crystal	symmetry	case	method	remark	result
Au2Zn3Sb	#189	(10-10) surface	ML-r2SCAN+rVV10	-	work function 4.50 eV
Ta4MoC4	I4/m	(100) surface	ML-r2SCAN meta-GGA	-	work function 3.64 eV
crystalline HfRe on top of a-Al2O3, with 7 interfacial O atoms per nm²	-	-	ML-r2SCAN meta-GGA	a learned potential made the glass	unrelaxed work of separation 3.29 J/m²
AlIn2Sb3	#36	-	ML-r2SCAN and r2SCAN+rVV10	-	electronic permittivity 12.5
In5Cr4CaS16	#123	(112) surface	an ML model of the study of adsorption in HSE06 (starting from r2SCAN+rVV10's structures)	-	adsorption energy of S by HSE06 0.12 eV
Be2MgN2	#36	(110) surface	ML-r2SCAN meta-GGA	-	surface energy 1.55 J/m2
Mg2SiO4	#62	-	ML-r2SCAN meta-GGA	-	mean lattice thermal conductivity with one isotope of each element at 300 K by the Boltzmann equation in r2SCAN 11.2 W/(m K)
GaInTe	#74	(211) surface	ML-RPBE	-	adsorption energy of OH by RPBE -0.06 eV
BaSi7N10	#7	silicon-on-nitrogen antisite defect (Si_{N})	ML-r2SCAN with HSE06 band edges	further charges may be stable	transition level above valence band (+1/0) 2.12 eV
C7H7N2NdO8	#12	interstitial carbon (C_{i}), growth conditions giving the lowest defect formation energy	ML-r2SCAN+rVV10 with HSE06 band edges	further charges may be stable	formation energy with Fermi level in mid gap 3.61 eV
V4Ge2C	#55	-	ML-DFT (PBEsol)	-	phonon-limited resistivity at 300 K 54 μΩ cm
Sb	#225	antimony vacancy hopping, path: the easiest	ML-r2SCAN on a learned potential's paths	-	migration barrier 0.41 eV
Sr8RhGa2	C2/m	-	ML-r2SCAN meta-GGA	-	plasma frequency 1.73 eV
Mn2Ba2CsF11	#139	-	ML-r2SCAN+U	-	shear modulus 18.5 GPa
Ca2LuInTe4	Cmmm	Li on Ca's site	an ML model of the study of a defect (r2SCAN+rVV10, against HSE06's band edges)	further charges may be stable	defect's formation energy in mid-gap, under the growth that favours it -0.45 eV
LaGa2 in contact with GaN (000-1)	-	-	ML-r2SCAN with HSE06 band edges	this method failed a lab check	electron barrier 1.02 eV
Sn2Ba3Sb6	#167	hydrogen at an interstitial site (H_{i})	an ML model of the study of a defect (r2SCAN, against HSE06's band edges, with one trapped carrier's self-interaction removed)	further charges may be stable	defect's formation energy in mid-gap, under the growth that favours it 1.17 eV
Ti2MgHf2N6	#14	-	ML-r2SCAN meta-GGA	-	formation energy -1.69 eV/atom
CdP2O6N2H6	#147	(01-11) surface	ML-r2SCAN+rVV10	-	ionization energy 6.92 eV
GaAuCa2	#123	-	ML-r2SCAN meta-GGA	-	plasma frequency 5.82 eV
Co in contact with Ge (100)	-	-	ML-r2SCAN meta-GGA	-	interface energy 1.72 J/m²
In2LaAs3	#71	-	ML-r2SCAN meta-GGA	-	plasma frequency 2.21 eV
Bi4CuSr2Ge3	#115	-	ML-r2SCAN meta-GGA	-	formation energy -0.24 eV/atom
Ti3AlC2 in contact with AlGaN2 (0001)	-	-	ML-r2SCAN meta-GGA	-	interface energy -2.17 J/m²
Sb3Ti on amorphous ZrO2	-	-	ML-r2SCAN meta-GGA	a learned potential made the glass	unrelaxed work of separation 0.87 J/m²
InTm2Na3Se6	#12	substitutional strontium on the thulium site (Sr_{Tm}), growth conditions giving the lowest defect formation energy	ML-r2SCAN+rVV10 with HSE06 band edges	further charges may be stable	formation energy with Fermi level in mid gap 0.19 eV
InHo4S3	#221	-	ML-DFT (PBEsol)	-	bulk modulus 88 GPa
glassy NaSrON (34.4 at.% Na, 27 at.% Sr, 27.4 at.% O and 11.2 at.% N)	-	-	ML-r2SCAN with HSE06's shift	a learned potential made the glass; this method failed a lab check	predicted Tauc gap 2.20 eV
HfS2 monolayer in contact with Cu (100)	-	-	ML-r2SCAN+rVV10	-	unrelaxed work of separation 1.08 J/m²
IrO2 (110) [P42/mnm] with a MoS2 (0001) [P63/mmc] overlayer	-	-	ML-r2SCAN+rVV10	this method failed a lab check	work of separation 0.48 J/m²
Cs2Si2Te2Se3	#2	-	ML-HSE06 with spin-orbit coupling	-	predicted band gap 2.58 eV
Ta3Ni4Pt2	Immm	-	ML-r2SCAN meta-GGA	-	predicted band gap 0.00 eV